# Estimates from a network trained on simulations for materials that may not exist (not calculations)

Hf4PtCu (space group Cmmm), (201) surface by ML-r2SCAN+rVV10 -> surface formation energy 2.22 J/m²
gallium(II) sulfide (space group P6_3/mmc, no. 194), H_{i} center by an ML model of the study of a defect (r2SCAN+rVV10, against HSE06's band edges) (remark: further charges may be stable) -> mid-gap defect formation energy in the most favourable chemical-potential limit 1.92 eV
CZTS (space group I-4, no. 82), Al_{Zn} center by ML-DD-RSH-CAM (remark: further charges may be stable) -> (+/0) thermodynamic transition level above the valence band edge 1.81 eV
K2HfSi3O9 (space group P63/m), (21-31) surface by ML-r2SCAN meta-GGA -> surface formation energy 1.23 J/m²
Ag6ZrWS8 (space group F-43m) by ML-r2SCAN meta-GGA (remark: without LO-TO splitting) -> highest optical phonon frequency at Γ 408 cm^-1
KOH·H2O (space group Pbca, no. 61) by ML-HSE06 hybrid DFT -> predicted band-gap energy 6.34 eV
amorphous SiO2/HfO2 with an oxide layer of 75% Tl and 25% Sr by ML-r2SCAN meta-GGA (remark: a learned potential made the glass; this method failed a lab check; the HfO2 is largely crystalline) -> threshold voltage shift -1.179 V
SrMn2In2 (space group Pnma, no. 62), (013) facet by ML-r2SCAN meta-GGA -> WF 3.53 eV
SiO2–B2O3–ZrO2 glass (80.7 mol% SiO2, 17 mol% B2O3, 2.3 mol% ZrO2) by ML-r2SCAN meta-GGA (remark: a learned potential made the glass) -> static relative permittivity 3.76
Cd5Fe6O14 (space group Cmc2_1, no. 36) by ML-r2SCAN meta-GGA -> predicted band-gap energy 1.52 eV
largely disordered LaBa gate on amorphous zirconia, with 7 interfacial O atoms per nm² by ML-r2SCAN meta-GGA (remark: a learned potential made the glass) -> unrelaxed W_sep 3.70 J/m²
Ca2Zn2As3 (space group C2/m, no. 12), V_{As}× center, As-rich by ML-r2SCAN meta-GGA -> formation energy E_f 1.91 eV
Pd3Rh4 (space group Pmma, no. 51) by ML-r2SCAN meta-GGA -> predicted band-gap energy 0.00 eV
Zn(0001) on MgB2(10−11) (aluminium diboride structure) by ML-r2SCAN+rVV10 (remark: this method failed a lab check) -> reversible work per unit area to separate the interface into two free surfaces 1.71 J/m²
AlAsSb (Sb content 12.5%)/InAlAs (In content 75%) heterostructure (substrate: In0.6875Ga0.3125As(001)) by ML-HSE06 with spin–orbit coupling (remark: this method failed a lab check) -> valence band lineup (AlAs0.875Sb0.125 measured from In0.75Al0.25As) -0.07 eV
TiO2–Nb2O5 glass (66.7 mol% TiO2, 33.3 mol% Nb2O5) by ML-r2SCAN with HSE06's shift (remark: a learned potential made the glass; this method failed a lab check) -> predicted band gap energy by the Tauc method 4.07 eV
triclinic HZO(101) [baddeleyite (-101)] on a RhNbO4(001) [C2/m] substrate by ML-r2SCAN+rVV10 (remark: this method failed a lab check) -> work per unit area to separate the interface into two free surfaces 2.05 J/m²
ScTi6In3Te5C2O15 (space group C2, no. 5) by ML-r2SCAN meta-GGA -> modulus of rigidity (G) 21.2 GPa
NaPd4Cu4 (space group P-3m1, no. 164), (10-11) facet by ML-r2SCAN meta-GGA -> WF 3.96 eV
La3ZnAlS7 (space group P63) by ML-r2SCAN meta-GGA (remark: without LO-TO splitting) -> highest optical phonon frequency at Γ 474 cm^-1
Li3LaS3 (space group R-3), Ag on La's site by an ML model of the study of a defect (r2SCAN+rVV10, against HSE06's band edges, with one trapped carrier's self-interaction removed) (remark: further charges may be stable) -> mid-gap defect formation energy in the most favourable chemical-potential limit 1.10 eV
NbNi6In (space group P4/mmm, no. 123) by ML-r2SCAN meta-GGA -> ħω_p 2.22 eV
Ge18As56P10Se16 glass (at.%) by ML-r2SCAN+rVV10 (remark: a learned potential made the glass) -> Young's modulus 32.8 GPa
amorphous La36Al33Si24Sr7 oxide by ML-r2SCAN meta-GGA (remark: a learned potential made the glass) -> ΔE_f -3.35 eV per atom
CdTiO3 (space group R-3) by ML-r2SCANh -> high-frequency dielectric constant 4.82
BiGaO2(TiN2) (space group Pa-3, no. 205), at 300 kelvin by ML-r2SCAN meta-GGA -> lattice thermal conductivity without isotope scattering 4.6 W/(m·K)
Al0.125Ga0.875As0.375P0.625/AlP on ZnS(001) by ML-HSE06 with spin–orbit coupling (remark: this method failed a lab check) -> valence band lineup (Al0.125Ga0.875As0.375P0.625 measured from AlP) 0.84 eV
NaMg6NiO8 (space group I4/mmm, no. 139) by ML-HSE06 hybrid DFT -> high-frequency dielectric constant 3.71
NaNbO2F2 (space group P2_1/c, no. 14), (100) facet, from the bulk band edges by ML-HSE06 hybrid DFT -> ionisation energy 7.82 eV
F in the Al matrix (T = 650 K) by ML-r2SCAN meta-GGA -> grain boundary segregation free energy -0.74 eV
Rb2MnCrS4 (space group Fddd, no. 70), P_{Cr} center by ML-DD-RSH-CAM (remark: further charges may be stable) -> (+/0) thermodynamic transition level above the valence band edge 1.64 eV
crystalline Mo3NbN4 gate on amorphous zirconia by ML-r2SCAN meta-GGA (remark: a learned potential made the glass) -> unrelaxed W_sep 2.30 J/m²